Machine-learning estimates, not calculations

β-gallium oxide, N–Si complex (N_i–Si_Ga)
functional: estimated HSE06
remark: shallow levels aren't counted
(2+/+) double donor level above the valence band: 1.93 eV

gallium arsenide (GaAs), Li–H complex (Li_i–H_i)
functional: surrogate HSE06
remark: shallow levels aren't counted
(2+/0) transition level above the valence band: 0.39 eV

m-hafnium oxide, Mg–B complex (Mg_Hf–B_Hf)
functional: estimated HSE06
remark: shallow levels aren't counted
(-/3-) transition level above the valence band: 1.94 eV

β-silicon nitride (No. 176), P–Na complex (P_Si–Na_Si)
functional: ML-predicted HSE06
remark: shallow levels aren't counted
(0/-) acceptor level above the valence band: 1.64 eV

hexagonal La2O3 (P-3m1), C on La's site next to Sr on La's site
functional: ML-HSE06
remark: shallow levels aren't counted
(2+/+) double donor level above the valence band: 0.71 eV

cubic zinc sulfide, Nb–Li complex (Nb_Zn–Li_Zn)
functional: ML-predicted HSE06
remark: shallow levels aren't counted
(0/-) acceptor level above the valence band: 2.96 eV

3C-silicon carbide (No. 216), Sb–Pt complex (Sb_Si–Pt_Si)
functional: estimated HSE06
remark: shallow levels aren't counted
(+/0) donor level above the valence band: 0.76 eV

theta-Al2O3 (C2/m), interstitial Al next to interstitial Mn
functional: ML-predicted HSE06
remark: shallow levels aren't counted
(3+/2+) triple donor level above the valence band: 3.99 eV

zinc-blende GaP (F-43m), Ti on Ga's site next to Y on Ga's site
functional: ML-HSE06
remark: shallow levels aren't counted
(0/-) acceptor level above the valence band: 1.93 eV

wurtzite GaN (P63mc), interstitial Cu next to interstitial H
functional: estimated HSE06
remark: shallow levels aren't counted
(2+/0) transition level above the valence band: 2.14 eV

anatase titanium dioxide, F–P complex (F_i–P_Ti)
functional: estimated HSE06
remark: shallow levels aren't counted
(2+/+) double donor level above the valence band: 0.75 eV

bromellite (beryllium oxide), Na–Ga complex (Na_Be–Ga_O)
functional: ML-estimated HSE06
remark: shallow levels aren't counted
(4+/2+) transition level above the valence band: 1.25 eV

m-zirconia, F–K complex (F_i–K_Zr)
functional: surrogate HSE06
remark: shallow levels aren't counted
(2-/4-) transition level above the valence band: 2.44 eV

2H-WSe2 (P63/mmc), Li on W's site next to interstitial Li
functional: ML-HSE06
remark: shallow levels aren't counted
(0/-) acceptor level above the valence band: 0.43 eV

wurtzite AlN (P63mc), As on Al's site next to interstitial Fe
functional: surrogate HSE06
remark: shallow levels aren't counted
(-/2-) double acceptor level above the valence band: 4.92 eV

alpha-quartz silica, Cu–Fe complex (Cu_i–Fe_Si)
functional: ML-estimated HSE06
remark: shallow levels aren't counted
(+/0) donor level above the valence band: 2.66 eV

silicon (Si), Fe–Pd complex (Fe_i–Pd_Si)
functional: estimated HSE06
remark: shallow levels aren't counted
(+/0) donor level above the valence band: 0.46 eV

ordered Hf0.5Zr0.5O2 (No. 7), Ta–Cd complex (Ta_Hf–Cd_Zr), chemically ordered alloy
functional: ML-HSE06
remark: shallow levels aren't counted
(3+/2+) triple donor level above the valence band: 0.25 eV

hexagonal germanium dioxide, In–Ga complex (In_Ge–Ga_Ge)
functional: ML-predicted HSE06
remark: shallow levels aren't counted
(0/-) acceptor level above the valence band: 1.43 eV

ZrSiO4 (I41/amd), Mg on Si's site next to Ti on Si's site
functional: surrogate HSE06
remark: shallow levels aren't counted
(+/0) donor level above the valence band: 0.6 eV

magnesium oxide (MgO), Li–Ca complex (Li_Mg–Ca_Mg)
functional: ML-predicted HSE06
remark: shallow levels aren't counted
(+/0) donor level above the valence band: 0.22 eV

rutile tin dioxide, Fe–Mg complex (Fe_i–Mg_Sn)
functional: ML-estimated HSE06
remark: shallow levels aren't counted
(+/0) donor level above the valence band: 1.65 eV

diamond (carbon), interstitial vanadium complexed with interstitial vanadium
functional: ML-predicted HSE06
remark: shallow levels aren't counted
(2+/+) double donor level above the valence band: 1.9 eV

rhombohedral perovskite lanthanum aluminate, Zr–Sb complex (Zr_Al–Sb_Al)
functional: ML-HSE06
remark: shallow levels aren't counted
(+/0) donor level above the valence band: 5.32 eV